ML-r2SCAN gives Sc5In28Ni7Bi7Sb (space group Pmmn) an interband ε2 (3 eV) of 17.6. ML-r2SCAN gives Au₆Ni₂₇V₆Mg (space group Aem2) an interband ε2 (3 eV) of 16.1. ML-r2SCAN+rVV10 gives Bi₅Sn₂Ba₅As₂P₂ (space group Amm2) an interband ε2 (3 eV) of 10.0. ML-r2SCAN gives Sr₂CGa₄Sb₃ (space group P-4m2) an interband ε2 (3 eV) of 17.6. ML-r2SCAN predicts that GaNb₃Ti₄ (space group P4/mmm) has an interband ε2 (3 eV) of 17.3. ML-r2SCAN predicts that InPt₄Sr₂Ge₃ (space group P-4m2) has an interband ε2 (3 eV) of 6.49. ML-r2SCAN predicts that Sn₃Mn₄ (space group I4/mmm) has an interband ε2 (3 eV) of 12.9. ML-r2SCAN gives SnAgSc (space group P-62m) an interband ε2 (3 eV) of 16.6. ML-r2SCAN predicts that CoTiBN (space group P4/nmm) has an interband ε2 (3 eV) of 13.9. ML-r2SCAN predicts that IrCu₃Mg₉SrBa₂ (space group C2/m) has an interband ε2 (3 eV) of 6.87. ML-r2SCAN gives ZrAgAl (space group Imma) an interband ε2 (3 eV) of 10.1. ML-r2SCAN predicts that Ga₄Hf₁₂PC₇ (space group P6₃/mmc) has an interband ε2 (3 eV) of 12.8. ML-r2SCAN predicts that Pt₃MgSc₂ (space group P4/mmm) has an interband ε2 (3 eV) of 4.68. ML-r2SCAN gives NbGeAs (space group P4/nmm) an interband ε2 (3 eV) of 25.4. ML-r2SCAN gives HfO₂Ga₂ (space group Pmmn) an interband ε2 (3 eV) of 9.0. ML-r2SCAN gives Ce4CuBi2 (space group I4/mcm) an interband ε2 (3 eV) of 11.7. ML-r2SCAN predicts that Lu₄AsS₃ (space group Cmmm) has an interband ε2 (3 eV) of 2.39. ML-r2SCAN predicts that Zn₃In₂Ge₂Au₃ (space group P2) has an interband ε2 (3 eV) of 13.3. ML-r2SCAN predicts that Al₉Pd₃Ca (space group R32) has an interband ε2 (3 eV) of 20.5. ML-r2SCAN gives Zn3CrIn6Au4 (space group Cmmm) an interband ε2 (3 eV) of 10.5. ML-r2SCAN predicts that Sr₂AgAs₃Pt₂Rh₂ (space group P-4m2) has an interband ε2 (3 eV) of 8.7. ML-r2SCAN predicts that Sr4Al14CuAg4Au (space group P4mm) has an interband ε2 (3 eV) of 16.5. ML-r2SCAN predicts that InCu₄Ni₂Ge₃ (space group P-4m2) has an interband ε2 (3 eV) of 11.3. ML-r2SCAN gives Al₂CaSc (space group Cmmm) an interband ε2 (3 eV) of 12.2.